Estimates, from a fitted model

For each compound: ML-estimated band gap energy [eV]; ML-estimated highest Γ-point phonon frequency [cm-1]; ML-estimated volume per atom [Å³/atom]; ML-estimated Debye temperature Θ_D [K]; ML-estimated Young's modulus [GPa]
Cu0.99Ni0.01CN = 3.78 2200 16.49 245 36.9
mercury nickel telluride Hg3NiTe4 = 0.27 180 28.1 140 44.2
chromium manganese selenide Cr6MnSe12 = 0.79 290 20.3 268 76
triclinic potassium silver bismuth sulfide KAg2BiS3 [#2] = 1.57 320 24.5 170 33.5
tin lead sulfide Sn0.02Pb0.98S = 0.39 71 26.1 192 74
Mn0.64Zn0.36GeN2 = 2.60 800 11.93 533 200
rhombohedral lanthanum gadolinium iodide La0.99Gd0.01I3 [#148] = 3.38 140 39.7 139 28.8
tantalum lead oxide Ta2PbO6 = 3.33 910 13.36 362 186